- Ti3Fe8Ga (R3m): ML-r²SCAN estimated band gap 0.00 eV
- monoclinic Zn₂VTiY₃Si₄ (Cm, no. 8): ML-r²SCAN plasma frequency 1.70 eV
- orthorhombic BeBaF₄ (Cmcm, no. 63), (100) surface: ML-r²SCAN adsorption energy of CO by r2SCAN -0.18 eV
- rhombohedral ordered Sn₀.₅Ge₀.₅BO₃ (R3̄, no. 148): ML-r²SCAN+U and HSE06 electronic permittivity 3.77
- glassy Se-Ge-Ga (27 at.% Ge and 11 at.% Ga, balance Se): ML-r²SCAN+D3 (remark: a learned potential made the glass) estimated gap without tail states 1.66 eV
- triclinic CrPbTe₃ (P1̄, no. 2): ML-LDA energy of formation -0.15 eV per atom
- ScAl₃C₃ (0001)/trigonal La₂O₃ (0001) interface: ML-r²SCAN+rVV10 with HSE06 band edges valence offset (film less substrate) 3.87 eV
- Li5AsS4Cl2 (Amm2): ML-HSE06 estimated band gap 3.16 eV
- film of YPd₃ on GaAs (001): ML-r²SCAN with HSE06 band edges (remark: this method failed a lab check) electron barrier 0.58 eV
- Pm-3m BaZrO3(100) on Pnma CuSbS2(001): ML-r²SCAN+rVV10 with HSE06 band edges valence offset (film less substrate) -1.01 eV
- cubic NiLi₃ (Fm3̄m, no. 225), (110) surface: ML-r²SCAN work function 3.15 eV
- orthorhombic Hg₃La₂ (Cmcm, no. 63): ML-r²SCAN plasma frequency 2.98 eV
- tetragonal In (I4/mmm, no. 139), single arsenic impurity atom: ML-r²SCAN heat of solution from its element 0.44 eV
- a-HfO₂ covered by Tl₃La: ML-r²SCAN (remark: a learned potential made the glass; this method failed a lab check) effective work function 3.39 eV
- monolayer MoSe₂ supported on TiN (100): ML-r²SCAN+rVV10 unrelaxed work of separation 0.73 J/m²
- trigonal Tl₂SrO₆ (P3̄1m, no. 162): ML-r²SCAN, averaged at 300 K, over all directions mean hole mass 4.5 mₑ